Estimates from a network trained on simulations for possibly hypothetical materials (not calculations):

crystal & symmetry & functional & remark & result \\
\hline
InGaAs (In content 81.25%)/In$_{0.25}$Ga$_{0.75}$As$_{0.375}$Sb$_{0.625}$ heterojunction, strained to In$_{0.3125}$Ga$_{0.6875}$Sb (001) & - & ML-HSE06+SOC & this method failed a lab check & barrier height for electrons going from In$_{0.8125}$Ga$_{0.1875}$As to In$_{0.25}$Ga$_{0.75}$As$_{0.375}$Sb$_{0.625}$ 0.39 eV \\
In0.0625Al0.875Ga0.0625Sb/Al0.6875Ga0.3125As0.5625Sb0.4375 on In0.875Al0.125As(001) & - & ML-HSE06+SOC & this method failed a lab check & barrier height for electrons going from In$_{0.0625}$Al$_{0.875}$Ga$_{0.0625}$Sb to Al$_{0.6875}$Ga$_{0.3125}$As$_{0.5625}$Sb$_{0.4375}$ -0.17 eV \\
amorphous As55Al45 oxide & - & ML-DFT (r2SCAN) & a learned potential made the glass & E$_{form}$ -2.45 eV atom⁻¹ \\
gallium-antimony-sulfur glass (11 at.% Ga, 32 at.% Sb and 57 at.% S) & - & an ML model of a learned potential & - & dens. 4.06 g/cm3 \\
manganese niobate & P4$_{2}$/mnm & ML-hybrid DFT (HSE06) & - & predicted band gap E$_{g}$ 2.38 eV \\
antimony-sulfur glass (46 at.% Sb and 54 at.% S) & - & ML-r²SCAN+D3 & a learned potential made the glass & E$_{form}$ -0.17 eV atom⁻¹ \\
amorphous B58Co42 oxide & - & ML-r²SCAN with HSE06's shift & a learned potential made the glass; this method failed a lab check & predicted E$_{Tauc}$ 4.19 eV \\
AlGaN (Al content 68.75%)/InAlN (In content 18.75%) heterojunction, strained to Al$_{0.6875}$Ga$_{0.3125}$N (10$\bar{1}$0) & - & ML-HSE06+SOC & this method failed a lab check & barrier height for electrons going from Al$_{0.6875}$Ga$_{0.3125}$N to In$_{0.1875}$Al$_{0.8125}$N -0.59 eV \\